Calculated results with some random noise added

At the approximate HSE level, a pair made of a B-on-Si substitution and C on the Si site in 3C-SiC [F-43m] shows a binding energy (positive if they attract) (B_Si(+1) + C_Si(0) → B_Si–C_Si(+1)) of 1.27 eV.

According to approximate HSE, a pair made of an Al-on-Ti substitution and interstitial H in anatase TiO2 has a binding energy (positive if they attract) (Al_Ti(0) + H_i(+1) → Al_Ti–H_i(+1)) of 0.19 eV.